# Estimates from a network trained on simulations for possibly hypothetical materials (not simulated directly)

At the ML-r²SCAN+rVV10 level, a (100)-oriented surface of Li2CaGeTe4 in I-42m, no. 121 shows an ionization energy of 5.79 eV.
According to ML-r²SCAN+rVV10, a (10-10)-oriented surface of SiC (carborundum) in P6_3mc, no. 186 has an ionization energy of 5.36 eV.
According to ML-r²SCAN, the (10-2) surface of NaPO2(SeO4)·H2O in P21/c has an ionization energy of 7.96 eV.
At the ML-r²SCAN+U level, a (2-1-11)-oriented surface of MgSnTeO6 in P312, no. 149 shows an ionization energy of 7.46 eV.
At the ML-r²SCAN+rVV10 level, the (10-11) surface of LaAgSeS in R-3m shows an ionization energy of 5.31 eV.
According to ML-r²SCAN, a (001)-oriented surface of Ba4As2WO10 in P2_1/c, no. 14 has an ionization energy of 4.15 eV.
According to ML-r²SCAN, a (021)-oriented surface of YZnAsS in Cc, no. 9 has an ionization energy of 5.00 eV.
At the ML-r²SCAN level, a (10-10)-oriented surface of Tb3CuSnSe7 in P6_3, no. 173 (remark: 4f levels left out) shows an ionization energy of 5.66 eV.
At the ML-r²SCAN+rVV10 level, the (211) surface of Ag2ZnCl4 in Fd-3m shows an ionization energy of 6.53 eV.
According to ML-r²SCAN+rVV10, a (211)-oriented surface of B4As3P in I-42m, no. 121 has an ionization energy of 5.34 eV.
At the ML-r²SCAN level, a (0001)-oriented surface of La2WO6 in R-3, no. 148 shows an ionization energy of 6.18 eV.
According to ML-r²SCAN, the (010) surface of CaBiZnO2(AsO4) in Pnma has an ionization energy of 6.55 eV.
According to ML-r²SCAN, a (241)-oriented surface of Ni13Fe2O16 in C2/m, no. 12 has an ionization energy of 4.65 eV.
According to ML-r²SCAN+rVV10, a (0001)-oriented surface of BiCrBPTe6 in R-3, no. 148 has an ionization energy of 5.16 eV.
At the ML-r²SCAN+rVV10 level, a (111)-oriented surface of Au2B2Se5 in Cmcm, no. 63 shows an ionization energy of 5.49 eV.
At the ML-r²SCAN+rVV10 level, a (01-12)-oriented surface of ZrIBr in R3m, no. 160 shows an ionization energy of 4.01 eV.
According to ML-r²SCAN, a (10-2)-oriented surface of NaYO2 (sodium yttrium oxide) in P2_1/c, no. 14 has an ionization energy of 4.47 eV.
At the ML-r²SCAN level, a (010)-oriented surface of SrCoO2 in Fdd2, no. 43 shows an ionization energy of 2.97 eV.
According to ML-r²SCAN+rVV10, a (100)-oriented surface of InO (indium(II) oxide) in C2/m, no. 12 has an ionization energy of 5.49 eV.
According to ML-r²SCAN, a (110)-oriented surface of AgCu2PS4 in Pmn2_1, no. 31 has an ionization energy of 5.19 eV.
According to ML-r²SCAN+U, a (100)-oriented surface of Lu4O5 in P-1, no. 2 has an ionization energy of 3.25 eV.
According to ML-r²SCAN+rVV10, a (10-1)-oriented surface of Al3ScSe6 in P2_1/m, no. 11 has an ionization energy of 5.82 eV.
At the ML-r²SCAN level, a (111)-oriented surface of SiNb2ON4 in Cmcm, no. 63 shows an ionization energy of 5.88 eV.
According to ML-r²SCAN+rVV10, the (13-1) surface of Cs4As2O5 in Cm has an ionization energy of 3.25 eV.